Estimates, from a fitted model

# ML-estimated static relative permittivity; ML-estimated Youngs modulus [GPa]; ML-estimated Debye temperature Θ_D [K]; ML-estimated thermal conductivity [W/(m K)]; ML-estimated volume per atom [Å³ per atom]
Mn₃AsH₃Se₂O₁₁ 9, 66, 364, 1.52, 12.1
Bi₂Si₀.₆Pt₀.₄O₅ 33, 95, 279, 1.16, 14.2
FeNiO2 13, 170, 481, 10.8, 10.0
Li₂CuH₄S₂O₁₀ (space group P2₁/c) 5.9, 57, 427, 2.25, 9.6
Ni₈Cl₃O₁₀ 6.7, 116, 416, 8.4, 11.9
HfTaAlO₆ (hafnium tantalum aluminum oxide) 22, 298, 548, 5.1, 11.0
CuCrAlO₄ (copper chromium aluminum oxide) (space group Fd-3m) 11, 218, 613, 5.8, 9.7
CsSi₂AlH₂O₇ 5.6, 73, 412, 1.80, 13.4
TmCo₀.₉₉Mn₀.₀₁O₃ (thulium cobalt manganese oxide) 16, 260, 470, 3.98, 10.1
BaHfGe₂O₇ 11, 119, 377, 2.17, 14.9
FeMoWO₆ (iron molybdenum tungsten oxide) 22, 181, 439, 4.08, 11.2
Ca₅Hf₃Ti₂Se₁₅ (calcium hafnium titanium selenide) 44, 69, 240, 0.71, 24
Sm₂EuLuO₆ (samarium europium lutetium oxide) 21, 179, 376, 2.98, 14.5
Sr₂HoNb₀.₉₄V₀.₀₆Ce₀.₀₁₈Se₆.₀₄ 23, 65, 221, 0.60, 26
La₃Mg₂Sb₃Te₁₄ 35, 49.0, 184, 0.73, 32
SP2O7 5.5, 39.1, 333, 3.55, 13.2
CoWMoO₆ (cobalt tungsten molybdenum oxide) 19, 184, 437, 4.04, 11.0
Hg(FeO2)2 16, 118, 338, 4.39, 12.1
Y₂Ag₃I₉ (yttrium silver iodide) 8, 19.7, 112, 0.392, 37
Bi(EuO₂)₃ 19, 134, 320, 2.60, 15.5
Ba2BeGe2O7 (space group P-421m) 9, 109, 391, 2.55, 15.2
Sr₄La₃DyO₁₀ (strontium lanthanum dysprosium oxide) 24, 134, 375, 1.10, 16.8
LiNbSe₃ (lithium niobium selenide) 24, 49.1, 218, 1.26, 21
Cs₂MgTiO₄ (cesium magnesium titanium oxide) 9, 63, 289, 1.50, 18.9